- nickel selenide (NiSe2) (space group No. 58), (110) facet: ML-r²SCAN workfunction 5.4 eV
- radium calcium magnesium sulfide (RaCa7Mg8S16) (space group No. 122): ML-r2SCAN+rVV10 estimated energy gap 3.3 eV
- Y3NiPt2 intermetallic (space group No. 11): ML-r²SCAN plasma energy ħω_p 3.3 eV
- KNbO3/PbSnO3 on SrHfO3(001): an ML model of a dielectric-dependent hybrid+SOC (remark: this method failed a lab check) valence-band offset (KNbO3 minus PbSnO3) -0.2 eV